OsO2 on Ga2AsSb(110) / ML-r²SCAN with HSE06 band edges (remark: this method failed a lab check) / n-type Schottky barrier 0.1 eV
TiRe contact on InP (001) / ML-r²SCAN with HSE06 band edges (remark: this method failed a lab check) / n-type Schottky barrier 0.3 eV
RhO₂ contact on Si (110), with Ga segregated at the interface / ML-r²SCAN with HSE06 band edges (remark: this method failed a lab check) / n-type Schottky barrier 0.6 eV
Zr₂Pd contact on Ge (111) / ML-r²SCAN with HSE06 band edges (remark: this method failed a lab check) / n-type Schottky barrier 0.5 eV